Estimates, from a fitted model

For each compound: ML-estimated formation enthalpy [eV atom⁻¹]; ML-estimated Debye temperature [kelvin]
Cd2Eu: -0.37, 170
Dy2Ge4Te7: -0.65, 200
H2MnO5Se: -1.2, 330
CaCuS5Sc2: -1.9, 360
Al21Ni8 (I41/a, No. 88): -0.43, 540
mercuric hydride (HgH2) (Fm-3m, No. 225): 0.26, 130
Hf2La: -0.04, 180
TeH2: 0.10, 140